Machine-learning estimates, not calculations

Interstitial copper beside a magnesium atom occupying a carbon site in 4H-SiC was studied in ML-estimated HSE06 (remark: shallow levels aren't counted), where its transition level below conduction band (0/-1) equals 1.58 eV.
Ti at a Hf site next to substitutional W on the Hf sublattice in HfO2 [Pca21] was studied in ML-estimated HSE06 (remark: shallow levels aren't counted), where its -6/-8 level below the conduction band minimum equals 0.05 eV.
Within ML-HSE06, Ta on Zr's site next to Zr on O's site in HfZrO4 [Pc] (an ordered alloy) (remark: shallow levels aren't counted) is found to have a transition level below conduction band (-4/-5) of 0.05 eV.